crystal  symmetry  case  theory  result
C15H13ClN2O3  P-1, #2  -  ML-r2SCAN+rVV10  hole mass 9.1 m_e
AgPdNbO4  P-1, #2  -  ML-r2SCAN  hole mass 2.62 m_e
K5Mg2B3F18  Cmcm, #63  -  ML-r2SCAN  hole mass 29.3 m_e
Ba5B4TeO14  P4/mnc, #128  -  ML-r2SCAN  hole mass 4.8 m_e
Be4In2Se6S3  I-42m  -  ML-r2SCAN, averaged at 300 K, over all directions  mean hole mass 0.94 mₑ
Ba3Lu2O5S  P4/mmm, #123  -  ML-r2SCAN+U  hole mass 1.46 m_e
Tl2GeH6Se3O12  P21/c, #14  -  ML-r2SCAN  hole mass 4.9 m_e
BaAl2N28  P1  -  ML-r2SCAN  hole mass 16.3 m_e
Hf7ZrO16  P-42m, #111  -  ML-r2SCAN  hole mass 2.44 m_e
LaGdCu2O2Se2  P4mm, #99  -  ML-r2SCAN  hole mass 0.94 m_e
Pb2ZnUO8  Cmmm, #65  -  ML-r2SCAN  hole mass 1.72 m_e
B9H15NO3  P-1, #2  -  ML-r2SCAN+rVV10  hole mass 13.6 m_e
Zn5Hg6Pb9Se8S12  Pbca  -  ML-r2SCAN  hole mass 1.14 m_e
Sc3SBr7  P3m1  -  ML-r2SCAN+rVV10  hole mass 2.04 m_e
Sn4GeTe4S  P-1  -  ML-r2SCAN+rVV10  hole mass 0.156 m_e
SrFe3(As2O7)2  P21/c, #14  -  ML-r2SCAN+U  hole mass 46 m_e
Ca3Ti2O7  Pnma, #62  -  ML-r2SCAN  hole mass 4.2 m_e
CoMoTeO6  P-421m, #113  -  ML-r2SCAN+rVV10  hole mass 5.5 m_e
Al3PTe3  C2221  carriers: holes  ML-HSE06 with spin-orbit coupling where it matters, averaged at 300 K, over all directions  mean hole mass in HSE06 0.60 mₑ
Ga7Se10  P4/nmm, #129  -  ML-r2SCAN+rVV10  hole mass 3.6 m_e
K3AlF6  I4/mmm, #139  -  ML-r2SCAN  hole mass 8.7 m_e
C2H6N2O2  P21/c, #14  -  ML-r2SCAN+rVV10  hole mass 4.8 m_e
Cr2FeAl3O8  Amm2  -  ML-r2SCAN+U  hole mass 12.2 m_e
C18H12F4MnCl2O6  P-1  -  ML-r2SCAN+rVV10  hole mass 28.2 m_e
La2Sn2O7  C2/c  -  ML-r2SCAN  hole mass 3.9 m_e
C22H28I2N4Ni  P-1, #2  -  ML-r2SCAN+rVV10  hole mass 13.4 m_e
SrCaSi2F12  P-42m, #111  -  ML-r2SCAN  hole mass 12.3 m_e
Sr6BiAs2I3  P-1, #2  -  ML-r2SCAN+rVV10  hole mass 1.96 m_e
NaZnV(PO4)2(OH)2  P1, #1  -  ML-r2SCAN+U  hole mass 5.1 m_e
RbBe2YF8  C2/m  -  ML-r2SCAN  hole mass 16.0 m_e
NiSnW2O8  P-3m1, #164  -  ML-r2SCAN+U  hole mass 3.4 m_e
Cu2(AsO4)Br  P21/m  -  ML-r2SCAN  hole mass 3.12 m_e